Machine-learning estimates, not calculations

monoclinic HfO2, complex of fluorine at an oxygen site and a Mn_i interstitial
functional: surrogate HSE06
binding energy (positive if they attract) (Fermi level at the host's own trapped hole's level): -1.38 eV